ML estimates for materials that may not exist (not calculations)

ML-r2SCAN meta-GGA predicts that Mg6FePd [Pm-3] has a shear modulus μ of 29 GPa.
ML-r2SCAN meta-GGA gives YIrSn [P-62m] a plasma frequency of 3.4 eV.
ML-r2SCAN meta-GGA predicts that crystalline La on amorphous Al2O3 (remark: a learned potential made the glass) has an ideal work of separation with unrelaxed surfaces of 3.5 J m⁻².
ML-r2SCAN meta-GGA predicts that NbMoB3 [Cmcm] has a heat of formation of -0.7 eV per atom.